Task: estimate the ML-r²SCAN+rVV10 result for amorphous B<sub>29.5</sub>K<sub>10.1</sub>La<sub>4.4</sub>O<sub>55.9</sub> (remark: a learned potential made the glass).
Answer: formation energy E<sub>f</sub> -2.68 eV atom⁻¹

Task: estimate the ML-r²SCAN+rVV10 result for amorphous B<sub>26.1</sub>K<sub>23.2</sub>O<sub>50.7</sub> (remark: a learned potential made the glass).
Answer: formation energy E<sub>f</sub> -2.44 eV atom⁻¹